LaSm4Te4S4 (space group R-3m) by ML-HSE06 (remark: 4f levels left out) → predicted band gap 0.00 eV
B<sub>16</sub>H<sub>18</sub>Cs<sub>2</sub>N<sub>4</sub>O<sub>12</sub>Ta<sub>2</sub> (space group P-1, triclinic) by ML-HSE06 → predicted band gap 2.26 eV
Pu<sub>2</sub>H<sub>2</sub>Pd<sub>17</sub>RhSe<sub>16</sub> (space group R-3m, rhombohedral) by ML-HSE06 → predicted band gap 0.00 eV
Cs<sub>6</sub>H<sub>2</sub>Rh<sub>3</sub>Br<sub>4</sub>F<sub>24</sub> (space group P-4, tetragonal) by ML-HSE06 → predicted band gap 1.69 eV
MgHf<sub>8</sub>Ca<sub>7</sub>O<sub>24</sub> (space group R-3c, rhombohedral) by ML-HSE06 → predicted band gap 5.89 eV
Ni<sub>5</sub>Li<sub>7</sub>O<sub>12</sub> (space group C2, monoclinic) by ML-HSE06 → predicted band gap 2.07 eV
PtRu<sub>2</sub>Al<sub>2</sub>ScY<sub>2</sub> (space group P6<sub>3</sub>/mmc, hexagonal) by ML-HSE06 → predicted band gap 0.00 eV
KMnP (space group P4/nmm) by ML-HSE06 → predicted band gap 1.98 eV
Pt<sub>4</sub>MgSr (space group R-3m, rhombohedral) by ML-HSE06 → predicted band gap 0.00 eV
Y<sub>3</sub>Si<sub>2</sub>O<sub>8</sub>Cl (space group Pnma, orthorhombic) by ML-HSE06 → predicted band gap 6.44 eV
CdZnSbAs (space group P21/c) by ML-HSE06 → predicted band gap 0.50 eV
Ba3Fe2Re2O12 (space group P1) by ML-HSE06 → predicted band gap 1.04 eV
HfK<sub>2</sub>TeO<sub>6</sub> (space group Fm-3m, cubic) by ML-HSE06 → predicted band gap 4.34 eV
Tm<sub>2</sub>O<sub>3</sub> (thulium oxide) (space group R-3c, rhombohedral) by ML-GW (G0W0 from r²SCAN) (remark: 4f levels left out) → predicted band gap 6.65 eV
CaMgAsF (space group P21/c) by ML-HSE06 → predicted band gap 2.43 eV
LiCuZnVTe4 (space group P-1) by ML-HSE06+D3 → predicted band gap 0.44 eV